Estimated by a model fitted to DFT

crystal, space group, case, functional, result
BeO, -, "diffusing Zr interstitials with charge +2, wurtzite", ML-predicted r2SCAN, rate-limiting migration barrier 1.73 eV
Si2N2O, Cmc21, "Sn interstitial, q = +2, orthorhombic", ML-predicted r2SCAN, migration energy 0.91 eV
4H-SiC, -, "Zr_C-V_C pair, q = -2", ML-estimated r2SCAN, kinetic barrier to long-range diffusion 4.09 eV
zinc-blende GaAs, -, C_As–V_As pair with charge +2, ML-estimated r2SCAN, activation energy for migration 2.32 eV
ZnTe, F-43m, "F_Te + V_Te complex in the +1 charge state, zinc-blende", ML-estimated HSE06, activation energy for migration 2.04 eV
La2O3, -, "-1 state of O-site P with an adjacent O vacancy, hexagonal", surrogate r2SCAN, migration enthalpy 2.82 eV
MgO, Fm-3m, "Co_i in charge state +2, rock-salt", ML-estimated HSE06, energy barrier for diffusion (excluding formation) 0.52 eV
AlAs, F-43m, "zirconium migration by the interstitial mechanism, zinc-blende, charge +2", ML-estimated r2SCAN, diffusion barrier 1.82 eV
ZnO, P63mc, "Mn migration by the interstitial mechanism, wurtzite, charge +1", ML-r2SCAN, migration barrier 0.98 eV
Y2O3, -, "Au on interstitial sites [+3], bixbyite", surrogate HSE06, migration barrier 1.7 eV
Al2O3, C2/m, "K(Al) diffusing via V(Al) [-5], θ-phase", ML-r2SCAN, activation energy for migration 2.87 eV
C, -, "0 state of Be in interstitial configuration, diamond-cubic", ML-predicted HSE06, hopping barrier for long-range diffusion 1.44 eV
Y3Al5O12, -, "interstitial Re with charge +1, garnet", surrogate r2SCAN, migration barrier 1.29 eV
HfO2, Pca21, "N migration by the interstitial mechanism, polar orthorhombic, charge +1", ML-predicted HSE06, hopping barrier for long-range diffusion 1.51 eV
Cu2O, -, "interstitial Sb carrying total charge -1, cuprite", estimated HSE06, kinetic barrier to long-range diffusion 0.49 eV
SiO2, -, "interstitially diffusing N [+3], α-quartz", estimated HSE06, migration barrier 1.32 eV
rock-salt TiC, -, Zn_Ti + V_Ti complex, ML-predicted r2SCAN, activation energy for migration 4.79 eV
ZrO2, P21/c, "Si(i)(0), monoclinic", ML-r2SCAN, migration barrier 2.26 eV
CaF2, -, "N_F–V_F pair [+1], fluorite-type", ML-estimated r2SCAN, migration barrier 1.28 eV
litharge-type SnO, -, Y interstitial carrying total charge +3, surrogate r2SCAN, hopping barrier for long-range diffusion 0.98 eV
bixbyite In2O3, -, -2 state of vacancy-mediated C_O (V_O partner), estimated HSE06, migration barrier 2.7 eV